Machine-learning estimates, not calculations

We ran estimated HSE06 on a tin atom occupying a carbon site paired with an extra, interstitial silicon atom in 4H-SiC in P63mc (remark: shallow levels aren't counted) and found that its transition level above valence band (0/-1) is 2.97 eV.

When O on In's site next to interstitial C in cubic In2O3 is calculated with ML-HSE06 (remark: shallow levels aren't counted), the transition level above valence band (+3/+1) is 1.71 eV.

When C migration by the interstitial mechanism in GaP in F-43m (zinc-blende, charge -2) is calculated with surrogate HSE06, the hopping barrier for long-range diffusion is 1.21 eV.

We ran estimated HSE06 on lithium on the gallium site paired with an extra, interstitial cobalt atom in β-Ga2O3 in C2/m (remark: shallow levels aren't counted) and found that its E(0/-1) − E_VBM is 3.54 eV.